About these data: all values are estimated by a machine-learned model of the named method and are neither calculated nor measured. Some random noise has been added.

Method: surrogate HSE06; property: defect-defect binding energy; structure: a complex of Sc on a host lattice site and the Na-on-Si substitution at nearest-neighbour separation in silicon (remark: all defects neutral); value: 3.10 eV.
For the capture energy (drop in energy on adding one neutral interstitial to the neutral cluster) for germanium containing an interstitial vanadium atom attached to a cluster of one Ga substituted next to a vacancy, the surrogate HSE06 value is 3.5 eV.
Based on surrogate HSE06, the binding energy (cost of moving the two defects far apart, all species neutral) for Zr substituting for Si next to Mg on the Si sublattice in Si is estimated at about 2.2 eV.
Using surrogate HSE06, we find that the neutral-pair binding energy for the first-neighbour pair formed by a single Ru interstitial and one N atom in an interstitial position in Ge (Fd-3m) is 1.67 eV.
Question: For the Te-on-Ge substitution immediately neighbouring a single Zn interstitial in Ge (Fd-3m) (remark: all defects neutral), what is the binding energy in surrogate HSE06? Answer: 0.6 eV.
With the surrogate HSE06 functional, the complex binding energy (sum of the two neutral formation energies minus that of the neutral pair) for a substitutional Cd atom next to Cd at a site normally held by Ge in Ge works out to 0.6 eV.
Checked the surrogate HSE06 pair dissociation energy (energy needed to split the neutral pair into isolated neutral defects) for the Mn_Si substitutional defect immediately neighbouring the Fe_Si substitutional defect in SiGe (F-43m) and got 0.39 eV.
The surrogate HSE06 number for the defect-defect binding energy of interstitial S next to the Be-on-Ge substitution in SiGe (remark: all defects neutral) is 1.1 eV.
Surrogate HSE06 pair binding energy (energy of the isolated neutral defects minus that of the neutral pair) for a pair of adjacent defects in SiGe, ordered as zinc blende (the real alloy is random) comprising a single Cu atom replacing Ge and one Ni atom in place of a host Ge atom: 0.0 eV.
We consider a defect pair in Si (Fd-3m) with substitutional Cr next to substitutional As on the Si site, for which the surrogate HSE06 pairing energy (isolated neutral defects minus neutral pair, positive if bound) is 1.8 eV.
The surrogate HSE06 prediction for the pair binding strength (energy by which the neutral pair lies below its separate neutral constituents) of the Ta_Ge substitutional defect directly beside the Al_i defect in SiGe (F-43m) is about 1.4 eV.
In the surrogate HSE06 description of the nearest-neighbour configuration of Mg at a site normally held by Si and Ca on a host lattice site in silicon, the neutral-pair binding energy (positive when the pair is more stable than its separate neutral parts) is 2.1 eV.
At the surrogate HSE06 level, the overall cluster binding energy (all species neutral, positive when more stable than the fully separated parts) for a vacancy with one C and three Ga on neighbouring lattice sites in Ge is 2.0 eV.
In the case of the dopant-decorated vacancy In3CV in germanium (remark: all defects neutral), the total cluster binding energy from surrogate HSE06 is about 3.2 eV.
